formula  space group  method  conduction-band effective mass along c [m0]
Fr3Hg2CaF9  P-3m1  ML-r²SCAN+U  0.56